Rough figures, taken from calculations and perturbed at random

wurtzite ZnO, Ga_Zn substitution next to a V_Zn vacancy / approximate HSE06 / 0/-1 charge-state transition energy above the VBM: 1.01 eV
alpha-quartz GeO2, P on Ge's site / approximate HSE06 (remark: the host may rearrange around P_Ge(-1)) / +1/-1 ionization level above the VBM: 5.26 eV
Ni, vacancy-assisted W on Ni sites (with V_Ni), fcc / approximate r2SCAN / migration barrier (in all three dimensions): 1.74 eV
bixbyite Y2O3, nearest-neighbor pair of silicon on the yttrium site and calcium substituting for yttrium / approximate HSE06 / +1/0 thermodynamic level (from VBM): 1.16 eV